Surrogate-model predictions

| Formula | System | Functional | Result |
|---|---|---|---|
| gallium(III) nitride | pair made of a Ge-for-Ga substitution and a W-for-Ga substitution | ML-predicted HSE06 hybrid DFT | binding energy (positive if they attract) (Ge_Ga(+1) + W_Ga(+2) → Ge_Ga–W_Ga(+3)) -0.89 eV |
| fluorite calcium fluoride | pair made of a Br-for-F substitution and the F vacancy | ML-predicted HSE06 hybrid DFT | binding energy (positive if they attract) (between neutral defects) 0.81 eV |